Neural-network predictions for materials that may not exist

Ca(N3)2 (calcium azide) in #11, (001) surface plane, from the bulk band edges by ML-hybrid DFT (HSE06) => electron affinity (EA) 2.9 eV
TiSrBa6Si3O18 in #194, (20-21) surface plane, from the bulk band edges by ML-hybrid DFT (HSE06) => electron affinity (EA) 1.7 eV
Sn2ZnCdAs4 in #82, (101) surface plane, from the bulk band edges by ML-hybrid DFT (HSE06) => electron affinity (EA) 4.6 eV
Tm2O3 (thulium oxide) in #36, (111) surface plane, from the bulk band edges by ML-DFT (r2SCAN) (remark: 4f levels left out) => electron affinity (EA) 1.9 eV